Estimates, from a fitted model

# ML-estimated elastic constant C12 [GPa]; ML-estimated highest zone-centre phonon frequency [cm-1]; ML-estimated enthalpy of formation from the elements [eV per atom]
K2AgNdCl6: 17.6, 270, -2.11
MgClF: 37.8, 490, -3.04
MoIr2O6: 272, 780, -1.25
Fe0.91Pd1.09 (Fm-3m, #225): 111, 240, -0.12
GaRh2: 171, 250, -0.48
Si3As4: 31.9, 450, -0.12
Mn3O5: 86, 720, -1.97
Y4NbGaO10: 91, 820, -3.48
Cd2Ge: 38.1, 140, 0.01
AuBrO: 38.1, 610, -0.10
Al0.56Ga0.24Te0.88Ni6.32 (Pm-3m): 133, 320, -0.23
Ti3Co: 100, 310, -0.23
Ba4Nb2O9: 59, 800, -3.17
Li2Sn(HO)6: 32.9, 2700, -1.49
SiNi12: 134, 330, -0.14
Sn7Mo3 (Im-3m, #229): 78, 240, -0.04
Al4PbO8: 121, 850, -2.85
YIn8Co: 42.8, 200, -0.23
Mn1.47Fe1.53Sn: 76, 260, -0.04
Mn3SiO8: 159, 840, -2.12
Cs2Na3Ge2I6Br3: 8.2, 200, -1.19
Mg2Ge0.75Si0.25: 22.8, 280, -0.33
Ti2GeAs5: 54, 320, -0.54
S3Sb7: 26.8, 250, -0.16
Mn2.688Yb0.112Ga: 48.6, 290, -0.20
O7Ru2YbY: 134, 710, -2.42
Gd0.97Y0.03: 25.0, 120, -0.08
NbVPd: 151, 290, -0.19
Rh0.04Lu0.96: 34.8, 140, -0.17
Mg3Tl2: 30.7, 220, -0.09
KTaTlCr3F16: 20.6, 720, -3.03
YbGa3: 31.5, 220, -0.47